{"formula": "amorphous SiO2/HfO2 with an oxide layer of 50% Sc and 50% La", "xc": "ML-r2SCAN meta-GGA", "remark": "a learned potential made the glass; this method failed a lab check; the HfO2 is largely crystalline", "ΔVth [V]": -0.414}
{"formula": "a-SiO2/a-HfO2 heterostructure with a ternary oxide interlayer of 75 cation% Tb and 25 cation% Zr", "xc": "ML-r2SCAN meta-GGA", "remark": "a learned potential made the glass; this method failed a lab check; the HfO2 is largely crystalline", "ΔVth [V]": -0.332}
{"formula": "a-SiO2/a-HfO2 heterostructure with a ternary oxide interlayer of 50 cation% B and 50 cation% Ca", "xc": "ML-r2SCAN meta-GGA", "remark": "a learned potential made the glass; this method failed a lab check; the HfO2 is largely crystalline", "ΔVth [V]": -0.605}
{"formula": "stack with Ac oxide between amorphous SiO2 and amorphous HfO2 at a coverage of 3.6×10¹⁴ cations/cm²", "xc": "ML-r2SCAN meta-GGA", "remark": "a learned potential made the glass; this method failed a lab check; the HfO2 is largely crystalline", "ΔVth [V]": -0.599}
{"formula": "a-SiO2/a-HfO2 heterostructure with a ternary oxide interlayer of 75 cation% Li and 25 cation% La", "xc": "ML-r2SCAN meta-GGA", "remark": "a learned potential made the glass; this method failed a lab check; the HfO2 is largely crystalline", "ΔVth [V]": -0.836}
{"formula": "amorphous SiO2/HfO2 with an oxide layer of 50% Be and 50% V", "xc": "ML-r2SCAN meta-GGA", "remark": "a learned potential made the glass; this method failed a lab check; the HfO2 is largely crystalline", "ΔVth [V]": -0.007}
{"formula": "a-SiO2/a-HfO2 heterostructure with a ternary oxide interlayer of 50 cation% Rb and 50 cation% Ra", "xc": "ML-r2SCAN meta-GGA", "remark": "a learned potential made the glass; this method failed a lab check; the HfO2 is largely crystalline", "ΔVth [V]": -1.788}
{"formula": "a-SiO2/a-HfO2 heterostructure with a ternary oxide interlayer of 75 cation% Ra and 25 cation% Ce", "xc": "ML-r2SCAN meta-GGA", "remark": "a learned potential made the glass; this method failed a lab check; the HfO2 is largely crystalline", "ΔVth [V]": -0.909}
{"formula": "a-SiO2/a-HfO2 heterostructure with a ternary oxide interlayer of 75 cation% La and 25 cation% Ti", "xc": "ML-r2SCAN meta-GGA", "remark": "a learned potential made the glass; this method failed a lab check; the HfO2 is largely crystalline", "ΔVth [V]": -0.496}
{"formula": "a-SiO2/a-HfO2 heterostructure with a ternary oxide interlayer of 75 cation% Ge and 25 cation% B", "xc": "ML-r2SCAN meta-GGA", "remark": "a learned potential made the glass; this method failed a lab check; the HfO2 is largely crystalline", "ΔVth [V]": -0.106}
{"formula": "a-SiO2/a-HfO2 heterostructure with a ternary oxide interlayer of 75 cation% La and 25 cation% Te", "xc": "ML-r2SCAN meta-GGA", "remark": "a learned potential made the glass; this method failed a lab check; the HfO2 is largely crystalline", "ΔVth [V]": -0.617}
{"formula": "a-SiO2/a-HfO2 heterostructure with a ternary oxide interlayer of 50 cation% Sn and 50 cation% Zr", "xc": "ML-r2SCAN meta-GGA", "remark": "a learned potential made the glass; this method failed a lab check; the HfO2 is largely crystalline", "ΔVth [V]": -0.101}